Surrogate-model predictions

Compound, Space group, System, Theory, Remark, Result
β-Ga2O3, -, Cd in place of one Ga atom next to Si on the O site, estimated HSE06, shallow levels aren't counted, transition level above valence band (0/-1) 3.05 eV
monoclinic HfO2, P21/c, substitutional Li on the Hf site directly beside the V_Hf defect, surrogate HSE06, shallow levels aren't counted, "-1/-3 level, VBM-referenced 1.92 eV"
θ-Al2O3, -, C on O's site next to interstitial Li, surrogate HSE06, shallow levels aren't counted, transition level for +4/+3 relative to the VBM 1.25 eV
4H-SiC, P63mc, complex of P in place of one Si atom and a Pt atom occupying a C site, estimated HSE06, shallow levels aren't counted, ε(+3/+2) referenced to the valence band edge 0.07 eV
wurtzite GaN, -, single Ga interstitial in the first coordination shell of a single W atom replacing Ga, ML-HSE06, shallow levels aren't counted, transition level above valence band (+5/+4) 0.44 eV